Predictions of a model fitted to DFT for known or invented materials:

ML-r2SCAN run on MgSn2O5 (space group Pbam), (201) surface finished: valence band maximum below the vacuum level = 6.89 eV
ML-r2SCAN+rVV10 run on InGaAl₂Sb₄ (space group I4̄2m, No. 121), (102)-oriented surface finished: valence band maximum below the vacuum level = 4.95 eV
ML-r2SCAN+rVV10 run on Pb₃WO₆ (space group C2/c, No. 15), (001)-oriented surface finished: valence band maximum below the vacuum level = 6.09 eV
ML-r2SCAN+rVV10 run on Mg₄As₂Te (space group I4̄2d, No. 122), (100)-oriented surface finished: valence band maximum below the vacuum level = 5.06 eV
ML-r2SCAN run on copper cadmium germanium sulfide (space group Pmc2₁, No. 26), (110)-oriented surface finished: valence band maximum below the vacuum level = 5.02 eV
ML-r2SCAN run on NaZnP (space group P6₃/mmc, No. 194), (101̄1)-oriented surface finished: valence band maximum below the vacuum level = 3.63 eV
ML-r2SCAN run on Li₂CdPbO₄ (space group Pmn2₁, No. 31), (230)-oriented surface finished: valence band maximum below the vacuum level = 6.12 eV
ML-r2SCAN run on Be₂GaVN₄ (space group I4̄2m, No. 121), (102)-oriented surface finished: valence band maximum below the vacuum level = 5.57 eV